We used a machine-learned model to estimate what the named method would give for every value below; these are not calculations or measurements. Some random noise has been added.

Checked the estimated HSE06 binding energy (drop in energy from two distant neutral defects to one neutral pair) for the 1NN complex of substitutional Ca with La substituting for Ge in germanium and got about 2.5 eV.
Turning to the Ti interstitial at the SiGe(001) face beneath a layer of VRh3 (relaxed from COD 1523066) (remark: an idealized interface), the estimated r2SCAN minimum segregation energy (interface minus semiconductor interior, at the most favourable site) amounts to -2.8 eV.
The entry for the 1NN complex of an extra Ru atom between lattice sites with interstitial F in 4H-SiC records the estimated HSE06 pair dissociation energy (energy needed to split the neutral pair into isolated neutral defects) as 2.4 eV.
Based on estimated HSE06, the neutral-pair binding energy for the 1NN complex of Ga at a site normally held by In with Pd at an interstitial site in In2O3 (Ia-3) is estimated at 1.4 eV.
Applied to an overlayer of W(110) on Ta-ended tungsten carbide-type TaN(10-12) with 14.0 atoms/nm² of O at the buried interface (remark: this method has passed no lab check, and failed one on pairs that react), estimated r2SCAN+rVV10 gives the separation energy per unit area (after relaxation, impurity kept on the side that minimizes the energy) as about 1.5 J/m².
For an interstitial Cu atom at an interface site in the Zr2Si/Ge(001) stack (remark: an idealized interface), the segregation energy (best interface site versus semiconductor bulk, negative values favour pile-up) at the estimated r2SCAN level of theory is -1.8 eV.
The estimated r2SCAN functional places the segregation energy (best interface site versus semiconductor bulk, negative values favour pile-up) for the W interstitial at the NbPtSi/Si(001) interface (remark: an idealized interface) at -2.3 eV.
With the estimated r2SCAN functional, the relaxed work of separation (cost per unit area of detaching the film, with the impurity on the more favourable face) for the Pd(001)/ZrO2(101) (tetragonal zirconia structure) interface with C at 8.8 atoms per nm² (remark: not checked against measurements) works out to 0.42 J/m².
Note on Ru on the Si sublattice as a nearest neighbour of substitutional S on the Ge site in SiGe: neutral-pair binding energy with estimated HSE06 is about 1.6 eV.
Estimated HSE06 puts the binding energy (drop in energy from two distant neutral defects to one neutral pair) for monolayer MoTe2 with a single H adatom sitting right next to an extra S atom on the monolayer at about 1.6 eV.
[estimated r2SCAN] The dopant segregation energy for the C interstitial at the interface of ZrGe on SiGe(001) (remark: an idealized interface) is about -2.61 eV.
Result for interstitial O placed at the ScZn-on-Si(001) interface (remark: an idealized interface), estimated r2SCAN level, interfacial dopant segregation energy: -1.69 eV.
The value we adopt for the estimated r2SCAN segregation energy (dopant energy at the best interface site minus that inside the semiconductor) of In occupying one Si site in the interfacial region of Nb3Ge (A15)/Si(001) (remark: an idealized interface) is about -1.15 eV.
With exchange and correlation described by estimated r2SCAN+rVV10, the interfacial work of separation for TiN(001)/Hf-ended SrHfO3(101) (orthorhombic perovskite structure) with C at 0.38 monolayer coverage between film and substrate (remark: this method failed a lab check: a work of adhesion's change between two substrates) is about 0.58 J/m².
The value we adopt for the estimated HSE06 total binding energy of the dopant-decorated vacancy Sb3BV in Si (Fd-3m) (remark: all defects neutral) is 5.7 eV.
Note on interstitial O and Cd at a site normally held by Hf in adjacent positions in the HfSiO4 lattice: binding energy (neutral pair relative to its separate neutral parts, positive if bound) with estimated HSE06 is 1.1 eV.
